## LiAg2Al (Fm-3m)
ML-r2SCAN results
plasma frequency: 8.56 eV

## In2Ca3Si3O12 (P2_12_12_1)
ML-r2SCAN results
effective hole mass: 14.0 mₑ

## In0.875Ga0.125As0.125P0.875/GaP on InP(001)
ML-HSE06 + SOC results
remark: this method failed a lab check
CBO (GaP relative to In0.875Ga0.125As0.125P0.875): 0.07 eV

## a-Ni15As28Te13Se44 (at.%)
ML-r2SCAN+D3 results
remark: a learned potential made the glass
predicted band gap excluding tail states: 1.42 eV